Machine-learning estimates, not calculations

C15 LuIr$_{2}$(111)/bcc Cs(111) interface by ML-estimated r2SCAN+rVV10 -> interfacial work of separation 1.1 J/m²
cubic PtAl(100)/HfO$_{2}$(001) [Pbca] interface by ML-estimated r2SCAN+rVV10 (remark: this method failed a lab check: work of separation) -> interfacial work of separation 1.6 J/m²